ML-r2SCAN predicts that Cu2Mn3TiS8 (R-3m, #166) has a rigidity modulus of 34 GPa.
ML-r2SCAN+rVV10 predicts that TiN(100) (Fm-3m) deposited on TaO2(110) (P4_2/mnm) (remark: this method failed a lab check) has a separation work of 1.5 J/m^2.
ML-r2SCAN+rVV10 gives a (01-1) slab of CsInSb3As (P1, #1) a surface energy per unit area of 0.4 J/m^2.
ML-HSE06 + spin-orbit coupling gives the AlAs/AlAs0.5Sb0.5 heterojunction on a (001) InAs substrate (remark: this method failed a lab check) a hole barrier from AlAs into AlAs0.5Sb0.5 of -0.2 eV.